ML-r2SCAN with HSE06's shift predicts that a-SiBON (20.6 at.% Si, 16.2 at.% B, 58.8 at.% O and 4.4 at.% N) (remark: a learned potential made the glass; this method failed a lab check) has a predicted Tauc band gap of 6.66 eV.
ML-r2SCAN+rVV10 gives amorphous yttrium zirconium niobium oxide (Zr/(Y+Zr+Nb) = 0.31, Nb/(Y+Zr+Nb) = 0.26) (remark: a learned potential made the glass) a Young modulus of 115 GPa.
ML-HSE gives a Zr_Sc center in scandium(III) selenide [Fddd, orthorhombic] (remark: further charges may be stable) a (+/0) CTL above the VBM of 1.41 eV.
ML-r²SCAN predicts that Ga solute in Pd at 600 K has a ΔG_seg (bulk → GB) of -0.25 eV.